Machine-learning estimates for known or invented materials:

When Ir3PrB2 in P6/mmm is calculated with ML-r2SCAN meta-GGA, the Debye temperature is 390 K. We ran ML-r2SCAN meta-GGA on ZrGd3O6 in P-1 and found that its Debye temperature is 389 K. We ran ML-r2SCAN+U on Co2MgSbO6 in R3 and found that its Debye temperature is 590 K. When Co7Sc2 in C2/m is calculated with ML-r2SCAN meta-GGA, the Debye temperature is 392 K. We ran ML-r2SCAN+rVV10 on ScTe3 in Cmcm and found that its Debye temperature is 211 K. We ran ML-r2SCAN+rVV10 on Y4CAs in C2/c and found that its Debye temperature is 311 K. We ran ML-r2SCAN meta-GGA on Co2Lu in P63/mmc and found that its Debye temperature is 218 K. When SiIr7 in P21/m is calculated with ML-r2SCAN meta-GGA, the Debye temperature is 408 K. We ran ML-r2SCAN+rVV10 on MgAl2Se4 in Cccm and found that its Debye temperature is 280 K. When AlSbO3 in Pnma is calculated with ML-r2SCAN+U, the Debye temperature is 601 K. When Al8Hf3Lu in R3m is calculated with ML-r2SCAN meta-GGA, the Debye temperature is 468 K. When CuFeCa2Sr4 in P4mm is calculated with ML-r2SCAN meta-GGA, the Debye temperature is 187 K.